Rough figures, taken from calculations and perturbed at random

Calculations on substitutional Y on the Al sublattice paired with Zn substituting for Al in alpha-Al2O3 (space group R-3c) with approximate HSE06 yield an energy lowering upon pairing, Y_Al(0) + Zn_Al(+1) → Y_Al–Zn_Al(+1) of 0.06 eV. With approximate HSE06, we obtain for a single Ti atom replacing In and a single Ge atom replacing In on neighbouring sites in bixbyite In2O3 (space group Ia-3) a E_B (neutral) of -0.54 eV. Calculations on substitutional Zn on the Ga site and the B-on-Ga substitution side by side in wurtzite GaN with approximate HSE06 yield a fixed-charge binding energy (q = -1) of 0.43 eV. Calculations on a Nb_Hf substitution next to the O vacancy in monoclinic HfO2 with approximate HSE06 yield a binding energy (positive if they attract) (Nb_Hf(+1) + v_O(+2) → Nb_Hf–v_O(+3)) of -0.49 eV. With approximate HSE06, we obtain for Ta in place of one Hf atom next to a Zr vacancy in HfZrO4 (space group Pc) (an ordered alloy) (remark: some electrons of Ta_Hf–v_Zr(-7) may be the host's own; Ta_Hf–v_Zr(-7) may not be converged; Ta_Hf–v_Zr can rearrange into a lower defect; some electrons of Ta_Hf(-4) may be the host's own; v_Zr can rearrange into a lower defect) a binding energy with the Fermi level at the conduction band's bottom of -1.17 eV. Calculations on Be on the Ga sublattice with Sn occupying one In site as its nearest neighbour in CuAu-I ordered InGaAs2 (an ordered alloy) with approximate HSE06 (remark: Be_Ga–Sn_In(0) can rearrange into a lower defect) yield a complex binding energy with E_F at the conduction band's bottom of 0.44 eV. Calculations on a complex of aluminum replacing a silicon atom and an Al_Si substitution in hafnon, HfSiO4 with approximate HSE06 yield a binding energy (positive if they attract) (Al_Si(-1) + Al_Si(-1) → Al_Si–Al_Si(-2)) of 0.03 eV. Calculations on the nearest-neighbour configuration of a vacancy on the C sublattice and a single Si atom replacing C in 4H-SiC with approximate HSE06 (remark: Si_C–v_C(-2) can rearrange into a lower defect; Si_C–v_C can rearrange into a lower defect) yield a binding energy (Fermi level at the conduction band's bottom) of 1.01 eV. With approximate HSE06, we obtain for Ge at a site normally held by Al paired with the B-on-Al substitution at nearest-neighbour distance in wurtzite AlN a binding energy of the neutral pair of 0.56 eV. With approximate HSE06, we obtain for Be occupying one In site directly beside P at a site normally held by In in cubic InP (space group F-43m) an association energy for Be_In(-1) + P_In(0) → Be_In–P_In(-1) of 0.55 eV. Calculations on Zn on the Ga sublattice next to Al at a site normally held by Ga in monoclinic Ga2O3 with approximate HSE06 yield a charge-conserving binding energy for Al_Ga(0) + Zn_Ga(-1) → Al_Ga–Zn_Ga(-1) of -0.27 eV. With approximate HSE06, we obtain for the nearest-neighbour configuration of one P atom in place of a host Si atom and Si substituting for N in β-Si3N4 (remark: P_Si–Si_N(0) can rearrange into a lower defect; P_Si–Si_N can rearrange into a lower defect) a charge-conserving binding energy for P_Si(+1) + Si_N(-1) → P_Si–Si_N(0) of 2.65 eV.